These calculated values have been blurred a little, so none is exact.

When Pb_Ge or Pb_Si at the Si0.75Ge0.25/Si(110) interface (0.6×10¹⁴ per cm²) (remark: the alloy is an ordered stand-in) is treated with approximate r²SCAN, the segregation energy (from the interior of Si0.75Ge0.25) is about -0.02 eV.
If approximate HSE06+SOC is used for a-Ti0.50Si0.50/Si (contact sample 17, dopant: As_Si, plane 3, site 1, NN: 4 Si), the resulting shift of the electron barrier is about -0.53 eV.
In the case of a complex of a Sc dopant on a Zr site and a H interstitial defect (Sc_Zr–H_i) in baddeleyite (zirconium(IV) oxide), the transition level below conduction band (+1/0) from approximate HSE is about 5.37 eV.
If approximate r²SCAN is used for Ti with Nb in solid solution (600 K), the resulting free energy of segregation to grain boundaries is about -0.24 eV.
Within the approximate HSE approximation, the segregation energy (from the interior of Al0.25Ga0.75N) for In substituting for Al or Ga at the Al0.25Ga0.75N/GaN(0001) interface (2.85×10¹⁴ per cm²) takes the value about 0.1 eV.
Within approximate r²SCAN, the lowest energy found relative to the nearest pair (charge +4, 3.97 Å apart) for a vacancy of O next to a vacancy of O in monoclinic ZrO2 (P21/c) comes to about -0.3 eV.
The approximate HSE functional places the binding energy (positive if they attract) (Fermi level at the conduction band's bottom) for a complex of As on a lattice site and C on a lattice site (As_Si–C_Si) in diamond cubic elemental silicon (Fd-3m) at about -0.17 eV.
Q: What is the approximate r²SCAN metastable transition level above valence band (+2/+1) for a C dopant on an O site (C_O) in alpha-aluminum(III) oxide (R-3c)? A: about 1.94 eV.
